Estimates for ideal, clean interfaces

Formula, Theory, Remark, Work of separation [J/m²]
Li(110)/AlF3(10−10) (rhombohedral trifluoride structure) stack, ML-estimated r2SCAN+rVV10, this method failed a lab check: a work of adhesion's change between two substrates, 1.5
TiO2(100) [P42/mnm] on a LiF(100) [Fm-3m] substrate, ML-estimated r2SCAN+rVV10, -, 0.3
Tm(0001) [P63/mmc] on a Nb4AlC3(0001) [P63/mmc] substrate, ML-estimated r2SCAN+rVV10, -, 3.5
La2O2S(01-11) [P-3m1] on a Sr2NI(10-11) [R-3m] substrate, ML-estimated r2SCAN+rVV10, -, 0.5
AgCl(110) [Fm-3m] on a Ge(111) [Fd-3m] substrate, ML-estimated r2SCAN+rVV10, -, 1.1
HgPo(110) [Fm-3m] on a Cu3Au(100) [Pm-3m] substrate, ML-estimated r2SCAN+rVV10, -, 2.1
Pmmn Cu3Al(100) on Pm-3m PrB6(111), ML-estimated r2SCAN+rVV10, -, 2
I-42d SiO2(110) on Pnma Sr3SiO(010), ML-estimated r2SCAN+rVV10, -, 2.9
Ru(0001)/B-terminated Mo2B(001) (CuAl2 structure) stack, ML-estimated r2SCAN+rVV10, "this method has passed no lab check, and failed one on pairs that react", 5.1
YSi2(10-10) [P6/mmm] on a KCl(100) [Fm-3m] substrate, ML-estimated r2SCAN+rVV10, this method failed a lab check: work of separation, 0.2
HfSiS(001) [P4/nmm] on a CrB4(100) [Pnnm] substrate, ML-estimated r2SCAN+rVV10, -, 2.3
SrTiO3(110) [Pm-3m] on a Ca2SnO4(101) [Pbam] substrate, ML-estimated r2SCAN+rVV10, -, 1.3
Pbcn Mo2C(111) on R-3 Mo3Te4(01-12), ML-estimated r2SCAN+rVV10, -, 1.8
NbIr3(110) [Pm-3m] on an AlB2(0001) [P6/mmm] substrate, ML-estimated r2SCAN+rVV10, -, 5.7
TiAl(101)/N-terminated Ta2N(11−21) (ε-Fe2N structure) stack, ML-estimated r2SCAN+rVV10, "this method has passed no lab check, and failed one on pairs that react", 3.4
C2/m Pt3Si(11-1) on P4/nmm PaAs2(001), ML-estimated r2SCAN+rVV10, -, 2.4
Gd2BiO2(001) [I4/mmm] on a Co(111) [Fm-3m] substrate, ML-estimated r2SCAN+rVV10, -, 2.7
P63/mmc Cd(0001) on P63/mcm Sc5Si3(10-10), ML-estimated r2SCAN+rVV10, -, 2.1
LiTl(100) [Pm-3m] on an Ag2BaGeS4(100) [I-42m] substrate, ML-estimated r2SCAN+rVV10, this method failed a lab check: work of separation, 1
Fm-3m Pb(111) on Fm-3m LiF(100), ML-estimated r2SCAN+rVV10, this method failed a lab check: work of separation, 0.2
SrPd2(111) [Fd-3m] on a CaF2(110) [Fm-3m] substrate, ML-estimated r2SCAN+rVV10, this method failed a lab check: work of separation, 0.7
Au(110) [Fm-3m] on a Sn(110) [I41/amd] substrate, ML-estimated r2SCAN+rVV10, -, 2.1
PtSb(10-10) [P63/mmc] on a FePt(100) [P4/mmm] substrate, ML-estimated r2SCAN+rVV10, -, 2.6
Be(0001) [P63/mmc] on a Cr2AlC(0001) [P63/mmc] substrate, ML-estimated r2SCAN+rVV10, -, 4.9
BP(110) [F-43m] on a SmSI(0001) [R-3m] substrate, ML-estimated r2SCAN+rVV10, -, 0.2
CoPt(100) [P4/mmm] on a ZrTe(10-11) [P-6m2] substrate, ML-estimated r2SCAN+rVV10, -, 3.9
Pnma Ir2Si(010) on I4/mmm NbPd3(001), ML-estimated r2SCAN+rVV10, -, 5.1
Fm-3m Al(100) on I4/mcm CuAl2(211), ML-estimated r2SCAN+rVV10, -, 2.1
Ni2Si(001) [Pnma] on a PtAl(100) [P213] substrate, ML-estimated r2SCAN+rVV10, -, 3
FePt(100) [P4/mmm] on a GaP(100) [F-43m] substrate, ML-estimated r2SCAN+rVV10, this method failed a lab check: work of separation, 2.7
P63/mmc Ho(0001) on Pm-3m YAg(100), ML-estimated r2SCAN+rVV10, -, 2.5
Imm2 Cu2GeTe3(010) on P6/mmm AlB2(10-11), ML-estimated r2SCAN+rVV10, -, 0.9